{"formula": "Si/ZnSeTe (12.5% Te) heterostructure, (110) orientation, at the in-plane lattice constant of Ge", "xc": "ML-HSE06 + SOC", "remark": "this method failed a lab check", "electron barrier from the first layer into the second [eV]": 0.36}
{"formula": "SiGe (37.5% Ge)/GaAs0.375P0.4375Sb0.1875 heterostructure, (001) orientation, at the in-plane lattice constant of GaAs", "xc": "ML-HSE06 + SOC", "remark": "this method failed a lab check", "electron barrier from the first layer into the second [eV]": 0.57}
{"formula": "AlAsP (93.75% P)/Cd0.0625Zn0.9375Se0.875Te0.125 heterostructure, (001) orientation, at the in-plane lattice constant of AlAs0.875Sb0.125", "xc": "ML-HSE06 + SOC", "remark": "this method failed a lab check", "electron barrier from the first layer into the second [eV]": 0.25}
{"formula": "GaAsP (31.25% P)/In0.25Al0.75As0.4375P0.5625 heterostructure, (001) orientation, at the in-plane lattice constant of GaAs", "xc": "ML-HSE06 + SOC", "remark": "this method failed a lab check", "electron barrier from the first layer into the second [eV]": -0.10}
{"formula": "In0.1875Al0.4375Ga0.375As0.375Sb0.625/In0.4375Al0.125Ga0.4375As0.75Sb0.25 heterostructure, (001) orientation, at the in-plane lattice constant of GaSb", "xc": "ML-HSE06 + SOC", "remark": "this method failed a lab check", "electron barrier from the first layer into the second [eV]": -0.60}
{"formula": "SiGe (15.625% Ge)/SiGe (12.5% Ge) heterostructure, (001) orientation, at the in-plane lattice constant of Si0.75Ge0.25", "xc": "ML-HSE06 + SOC", "remark": "this method failed a lab check", "electron barrier from the first layer into the second [eV]": -0.02}
{"formula": "InAlAs (12.5% In)/Ge heterostructure, (001) orientation, at the in-plane lattice constant of GaAs", "xc": "ML-HSE06 + SOC", "remark": "this method failed a lab check", "electron barrier from the first layer into the second [eV]": -0.07}
{"formula": "AlGaP (93.75% Al)/GaAs0.125P0.625Sb0.25 heterostructure, (001) orientation, at the in-plane lattice constant of AlAs0.0625P0.9375", "xc": "ML-HSE06 + SOC", "remark": "this method failed a lab check", "electron barrier from the first layer into the second [eV]": 0.42}
{"formula": "InGaAs (56.25% In)/InAs0.125P0.3125Sb0.5625 heterostructure, (110) orientation, at the in-plane lattice constant of In0.9375Ga0.0625As", "xc": "ML-HSE06 + SOC", "remark": "this method failed a lab check", "electron barrier from the first layer into the second [eV]": 0.54}
{"formula": "In0.0625Al0.0625Ga0.875P/GaP heterostructure, (001) orientation, at the in-plane lattice constant of GaP0.9375Sb0.0625", "xc": "ML-HSE06 + SOC", "remark": "this method failed a lab check", "electron barrier from the first layer into the second [eV]": -0.01}
{"formula": "Zn0.5625Cd0.4375S0.6875Se0.3125/AlGaAs (75% Al) heterostructure, (001) orientation, at the in-plane lattice constant of GaAs", "xc": "ML-HSE06 + SOC", "remark": "this method failed a lab check", "electron barrier from the first layer into the second [eV]": 0.62}
{"formula": "Si0.0625Ge0.9375/In0.25Al0.4375Ga0.3125As0.875P0.125 on Ge(110)", "xc": "ML-HSE06 + SOC", "remark": "this method failed a lab check", "electron barrier from the first layer into the second [eV]": 0.22}
{"formula": "InAs/Al0.5Ga0.5As0.0625Sb0.9375 on GaSb(001)", "xc": "ML-HSE06 + SOC", "remark": "this method failed a lab check", "electron barrier from the first layer into the second [eV]": 1.29}
{"formula": "In0.125Al0.25Ga0.625Sb/Hg0.625Zn0.0625Cd0.3125Se heterostructure, (001) orientation, at the in-plane lattice constant of Zn0.125Cd0.875Se", "xc": "ML-HSE06 + SOC", "remark": "this method failed a lab check", "electron barrier from the first layer into the second [eV]": -1.38}
{"formula": "In0.5625Al0.4375Sb/In0.75Al0.0625Ga0.1875As0.375Sb0.625 on GaSb(110)", "xc": "ML-HSE06 + SOC", "remark": "this method failed a lab check", "electron barrier from the first layer into the second [eV]": -0.67}
{"formula": "GaAsSb (93.75% Sb)/In0.1875Al0.8125As0.125Sb0.875 heterostructure, (001) orientation, at the in-plane lattice constant of InAs0.8125Sb0.1875", "xc": "ML-HSE06 + SOC", "remark": "this method failed a lab check", "electron barrier from the first layer into the second [eV]": 0.66}